Approximate values: calculated results with some random noise added.

For the (+2/+1) defect level below the bottom of the conduction band for W_Hf-H_i in ordered Hf0.5Zr0.5O2 (#7, ordered arrangement of the alloy atoms), the approximate DFT-HSE06 value is 2.2 eV.
For the Eb for (Hf_Ga–Li_Ga)^{+2} formed from Hf_Ga^{+1} + Li_Ga^{+1} (positive = bound) of Hf on Ga's site next to Li on Ga's site in β-Ga2O3 (C2/m), approximate DFT-r2SCAN yields 0.00 eV.
In the approximate DFT-HSE06 description of Sc replacing Ga or In at the interface of In0.5Ga0.5P grown on GaAs(001) (impurity sheet density 1.56×10¹⁴ cm⁻²), the relative energy when substituting for Ga in the first In0.5Ga0.5P atomic layer (main interface site = 0) is about 0.0 eV.
According to approximate DFT-r2SCAN, the upper bound to the energy barrier for migration in three dimensions for Sn_i diffusion in β-gallium oxide (q = +4) (remark: r2SCAN's barrier changed by +0.36 eV from the smaller supercell to the larger, so it may not be converged in the cell's size; In r2SCAN a form with the displaced host atom further from the guest, or the host further rearranged, lies up to 0.5 eV below the lowest compact form) equals about 2.09 eV.
With approximate r2SCAN with hybrid band edges, the valence band offset (barrier for holes from 4H-SiC into Hf2Ta2O9) for a film of Hf2Ta2O9 on 4H-SiC (remark: a learned potential made the glass) is 2.58 eV.
As for an amorphous Ni0.50(Si,Ge)0.50 contact on Si0.5Ge0.5 (sample 3) with P in place of the plane-1 Si atom at site 3 (adjacent to 3 Ni, 2 Ge and 1 Si), the E_seg (bulk → site) with approximate HSE06 (VASP, unrelaxed) comes out at -0.9 eV.
For reference, the approximate DFT-HSE06 Eb for (O_C–O_i)^{0} formed from O_C^{0} + O_i^{0} (positive = bound) for O_C-O_i in 4H-silicon carbide is 4.49 eV.
In the case of a film of rhombohedral InF3(10-11) on chalcopyrite CuBS2(101), the interface separation energy from approximate r2SCAN+rVV10 is about 1.19 J m⁻².
For a Σ3(112) grain boundary in Ir with H at interstitial site 1 and substitutional Si at the tight site, the approximate DFT-r2SCAN ΔE_seg per defect is about -0.11 eV.
What does approximate DFT-HSE06 give for the migration energy (Em) for three-dimensional transport of Al_i diffusion in zinc-blende indium phosphide (q = +3)? about 1.61 eV.
Approximate DFT-HSE06 Eb for neutral pair from neutral constituents (positive = bound) for Si_In-Si_In in bixbyite indium oxide: 0.65 eV.
With the approximate DFT-r2SCAN functional, the impurity segregation energy (interface minus bulk Si0.75Ge0.25) for the Si-on-Si0.75Ge0.25(001) heterojunction with Mg incorporated on an interfacial Ge or Si lattice site (impurity sheet density 0.83×10¹⁴ cm⁻²) (remark: the alloy is an ordered stand-in) works out to 0.1 eV.
The ΔEv (GeSe relative to GaGeTe) that approximate r2SCAN+rVV10 with HSE06 band edges assigns to GaGeTe on GeSe (remark: this method failed a lab check: barrier for holes) is about 0.44 eV.
The Eb for neutral pair from neutral constituents (positive = bound) obtained with approximate DFT-HSE06 for In on Sn's site next to In on Sn's site in rutile SnO2 (P42/mnm) is about -0.18 eV.
We report the approximate r2SCAN+rVV10 with HSE06 band edges ΔEv (SnTe relative to GaSb) for the cubic SnTe(110)/cubic GaSb(110) heterojunction as 0.5 eV.
